To the reader: each result here is what a machine-learned model estimates the named functional would give, not a calculation or measurement. Some random noise has been added.

The ML-estimated DFT-HSE06 interstitial trapping energy (energy before capture minus energy after, neutral charge states throughout) for diamond-cubic Ge (Fd-3m) containing an interstitial Ag atom attached to a single BeV defect is 3.70 eV.
With exchange and correlation described by ML-estimated DFT-HSE06, the binding energy (positive if they attract) (between neutral defects) for a nearest-neighbor Co_{Ge}–C_{Ge} pair in zinc-blende Si₀.₅Ge₀.₅ (atomically ordered alloy) is -0.2 eV.
In the ML-estimated DFT-HSE06 description of the Zn-Mg pair (Zn_Ge–Mg_Si) in zinc-blende SiGe (F4̄3m, an ordered alloy), the E_b (energy released on pairing) for neutral pair from neutral constituents is about 1.2 eV.
[ML-estimated DFT-HSE06] The pairing energy for neutral pair from neutral constituents (positive = bound) for a substitutional chromium atom paired with a substitutional zinc atom in diamond cubic silicon is 0.4 eV.
For interstitial niobium adjacent to niobium substituting for germanium in zincblende Si₀.₅Ge₀.₅ (an ordered alloy), the binding energy of the complex for neutral defects (isolated defects minus complex) expected from ML-estimated DFT-HSE06 is 1.7 eV.
We consider the F_i defect attached to a vacant site bordered by three Si in substitutional positions in diamond-cubic Ge (Fd-3m), for which the ML-estimated DFT-HSE06 attachment energy (one extra neutral interstitial joining a neutral cluster, positive if bound) is 2.3 eV.
Going by ML-estimated DFT-HSE06, the binding energy (neutral defects, positive = bound) for a Cu atom occupying a Si lattice site neighboring a H interstitial defect in zinc-blende SiGe (an ordered alloy) should be about 1.6 eV.
For a Si–Al defect pair (SiGe–AlGe) in diamond-cubic Ge, the pairing energy (neutral defects, energy released on pairing) at the ML-estimated DFT-HSE06 level of theory is 0.0 eV.
For the Mn_Si-Br_Si complex in Si, ML-estimated DFT-HSE06 gives the binding energy (positive if they attract) (between neutral defects) as about 2.41 eV.
Modelling a Bᵢ-Ag_Ge pair in zinc blende SiGe (an ordered alloy) with ML-estimated DFT-HSE06, one finds that the E_b (neutral defects, isolated defects minus complex) is about 3.3 eV.
Within ML-estimated DFT-HSE06, the complex binding energy (positive if bound) for neutral pair from neutral constituents for the Sc_Si–Li_Si center in zinc-blende Si₀.₅Ge₀.₅ (chemically ordered alloy) comes to about 2.1 eV.
For the binding energy of the complex for neutral pair from neutral constituents (isolated defects minus complex) of Fe on Si's site next to interstitial W in diamond cubic Si (Fd-3m), ML-estimated DFT-HSE06 yields about 2.2 eV.
In ML-estimated DFT-HSE06, the binding energy (positive if they attract) (between neutral defects) associated with a W_{Ge}-In_{Si} pair in zinc-blende Si0.5Ge0.5 (No. 216, compositionally ordered alloy) is 0.1 eV.
Method: ML-estimated DFT-HSE06; property: interstitial trapping energy (energy before capture minus energy after, neutral charge states throughout); structure: one O atom in an interstitial position bound to a vacancy decorated with one Be on adjacent substitutional sites in diamond-cubic Ge (Fd-3m); value: 2.13 eV.
For the total neutral-cluster binding energy of the Te2BiV complex in Si, ML-estimated DFT-HSE06 yields about 7.6 eV.
